Within ML-r2SCAN+rVV10, triclinic Ag7MoNi16Se32Zn8 (P1) is found to have a predicted band gap of 0.00 eV.
K6LaGe2Pd8Pb2 (P63/mmc) was studied in ML-r²SCAN, where its predicted band gap equals 0.00 eV.
hexagonal Ca3O5Ru (P63/mmc) was studied in ML-r²SCAN, where its predicted band gap equals 0.04 eV.
HfNbC2 (I41/amd) was studied in ML-r²SCAN, where its predicted band gap equals 0.00 eV.
Within ML-r²SCAN, CeThSi4 (I-4m2) is found to have a predicted band gap of 0.00 eV.
Within ML-r²SCAN, rhombohedral B3C8Mg12N11Pu4 (R-3m) is found to have a predicted band gap of 0.00 eV.
Within ML-r²SCAN, Sc2Ir2Ga3 (C2/m) is found to have a predicted band gap of 0.00 eV.
cubic B4C31Si28 (P-43m) was studied in ML-r²SCAN, where its predicted band gap equals 1.71 eV.
Within ML-r2SCAN+U, orthorhombic CaFe2O3 (Cmc21) is found to have a predicted band gap of 1.71 eV.
Within ML-r2SCAN+U, orthorhombic CaFe10O16 (C2221) is found to have a predicted band gap of 1.96 eV.
Within ML-r²SCAN, PdCu2Te (I4/mmm) is found to have a predicted band gap of 0.00 eV.
Within ML-r²SCAN, tetragonal Al5CuMn4 (P4/mmm) is found to have a predicted band gap of 0.00 eV.
Within ML-r²SCAN, orthorhombic BaNd2O10Ti3 (Cmcm) (remark: 4f levels left out) is found to have a predicted band gap of 2.57 eV.
UO2(IO3)2 (P21/c) was studied in ML-r²SCAN, where its predicted band gap equals 2.57 eV.
tetragonal Ir6RuSi (P4/mmm) was studied in ML-r²SCAN, where its predicted band gap equals 0.00 eV.
Within ML-r²SCAN, monoclinic B3CoOs5 (C2/m) is found to have a predicted band gap of 0.00 eV.